A fitted model's guesses.

Crystal & Symmetry & System & Method & Remark & Result \\
\hline
Nb2NiCaO8 & #2 & - & ML-r2SCAN+U & - & K_0 116 GPa \\
Na6Fe3Sb5O14 & R3c & - & ML-HSE06 with spin-orbit coupling & - & predicted energy gap 1.96 eV \\
NbP(101)/InGaSb2(100) [zincblende (110)] interface & - & - & ML-r2SCAN+rVV10 with HSE06 band edges & this method failed a lab check & Schottky barrier height for electrons -0.05 eV \\
InNi3CuS5 & #1 & Cu-site vacancy & ML-DD-RSH-CAM & further charges may be stable & trap level E_t − E_v (1-/0) 0.21 eV \\
crystalline Ta3ScN4 electrode on amorphous HfO2, with 2 interfacial O atoms per nm² & - & - & ML-r2SCAN & a learned potential made the glass & unrelaxed work of adhesion 3.70 J m⁻² \\
CuFe2V3O12 & P-1 & - & ML-r2SCAN+U & - & formation energy per atom -1.86 eV/atom \\
TiS4 & #124 & - & ML-PBEsol with spin–orbit coupling & - & electrical resistivity at 300 K 55 uOhm cm \\
Al7ZnBa2 & #115 & (100)-oriented surface & ML-r2SCAN & - & *OH adsorption energy ΔE from r2SCAN -1.85 eV \\
a-In0.4La0.33Ti0.27O1.635 & - & - & ML-r2SCAN+rVV10 & a learned potential made the glass & E 96 GPa \\
Al2Hf3Si3 & #63 & (130)-oriented surface & ML-r2SCAN & - & r²SCAN ΔE_ads(H) -0.67 eV \\
AcCsF4 & #123 & - & ML-r2SCAN & - & electronic part of the relative permittivity (ε_el) 2.30 \\
Mo2B(211)/Gd2Ti2O7(100) stack & - & - & ML-r2SCAN+rVV10 & this method failed a lab check & interfacial work of separation 1.53 J m⁻² \\